ML estimates for materials that may not exist (not first-principles results).

ML-r²SCAN+rVV10 with HSE06 band edges run on tetragonal Rb2HgO2(001) covered by trigonal Ag2F(10-10) (remark: this method failed a lab check) finished: Ec − EF at the interface = 2.24 eV
ML-r²SCAN+rVV10 with HSE06 band edges run on orthorhombic GeSe(100) covered by orthorhombic PtSi(011) (remark: this method failed a lab check) finished: Ec − EF at the interface = 0.62 eV
ML-r²SCAN+rVV10 with HSE06 band edges run on cubic CdF2(111) covered by orthorhombic PtGe(011) (remark: this method failed a lab check) finished: Ec − EF at the interface = 0.45 eV
ML-r²SCAN+rVV10 with HSE06 band edges run on tetragonal Rb2HgO2(001) covered by hexagonal Co(10-10) (remark: this method failed a lab check) finished: Ec − EF at the interface = 2.23 eV
ML-r²SCAN+rVV10 with HSE06 band edges run on cubic LiI(100) covered by hexagonal Ru(10-10) (remark: this method failed a lab check) finished: Ec − EF at the interface = 2.39 eV
ML-r²SCAN+rVV10 with HSE06 band edges run on α-ThSiO4(110) covered by orthorhombic CoB(001), fit 2 (remark: this method failed a lab check) finished: Ec − EF at the interface = 2.50 eV
ML-r²SCAN+rVV10 with HSE06 band edges run on P63/mmc V2AlC(10-10) on Pm-3m Ca3BiN(110) (remark: this method failed a lab check) finished: Ec − EF at the interface = 0.80 eV
ML-r²SCAN+rVV10 with HSE06 band edges run on P-6m2 MoC(10-10) on R3c BiAlO3(11-20) (remark: this method failed a lab check) finished: Ec − EF at the interface = 1.05 eV
ML-r²SCAN+rVV10 with HSE06 band edges run on orthorhombic AlGaN2(010) [wurtzite (10-10)] covered by cubic HfRu(100) (remark: this method failed a lab check) finished: Ec − EF at the interface = 1.80 eV
ML-r²SCAN+rVV10 with HSE06 band edges run on P63/mmc AuSn(0001) on Fm-3m RbBr(100) (remark: this method failed a lab check) finished: Ec − EF at the interface = 2.39 eV
ML-r²SCAN+rVV10 with HSE06 band edges run on monoclinic SrAl4O7(001) covered by hexagonal PtSb(10-10) (remark: this method failed a lab check) finished: Ec − EF at the interface = 2.61 eV
ML-r²SCAN+rVV10 with HSE06 band edges run on M'-GdTaO4(11-1) covered by monoclinic NbSb2(001) (remark: this method failed a lab check; 4f levels left out) finished: Ec − EF at the interface = 1.17 eV
ML-r²SCAN+rVV10 with HSE06 band edges run on rhombohedral Ba3W2O9(11-20) covered by hexagonal Mg(0001) (remark: this method failed a lab check) finished: Ec − EF at the interface = 0.93 eV
ML-r²SCAN+rVV10 with HSE06 band edges run on rhombohedral CrGeTe3(0001) covered by cubic Mo3Ga(110) (remark: this method failed a lab check) finished: Ec − EF at the interface = 0.29 eV
ML-r²SCAN+rVV10 with HSE06 band edges run on rhombohedral GeTe(11-20) covered by cubic LaS(100) (remark: this method failed a lab check) finished: Ec − EF at the interface = 0.34 eV
ML-r²SCAN+rVV10 with HSE06 band edges run on cubic RbI(110) covered by cubic ScPd3(100), fit 3 (remark: this method failed a lab check) finished: Ec − EF at the interface = 1.66 eV